Machine-learning estimates, not calculations

According to surrogate r2SCAN+rVV10, rhombohedral SmSI(0001)/tetragonal cesium azide (110) has a separation work of 0.15 J/m^2. At the surrogate r2SCAN+rVV10 level, rhombohedral PtCoO2(01-12)/tetragonal Sr2ZnN2(110) (remark: this method failed a lab check: work of separation) shows a separation work of 1.52 J/m^2. At the surrogate r2SCAN+rVV10 level, tetragonal titanium trialuminide (001)/tetragonal Cu2HgSiTe4(001) (remark: this method failed a lab check: work of separation) shows a separation work of 1.84 J/m^2. According to surrogate r2SCAN+rVV10, trigonal lanthanum oxide (0001)/cubic mercuric fluoride (111) has a separation work of 1.51 J/m^2.